Properties predicted by machine learning for real and hypothetical materials (not simulated directly):

BaLaAuO2S [P-1, No. 2] by ML-r²SCAN+rVV10 -> second-order elastic constant C12 43 GPa
Ba2YFe2AlO7 [Ima2, No. 46] by ML-DFT (r2SCAN) -> T_MFA 318 K
ytterbium rhodium silicide (YbRh2Si2) [I4/mmm, No. 139] by ML-DFT (r2SCAN) -> volume per atom 16.2 Å^3/atom
Ba2ZrO2Se2 [I4/mmm, No. 139] by ML-r²SCAN shifted to the HSE06 gap -> optical birefringence at 589 nm 0.102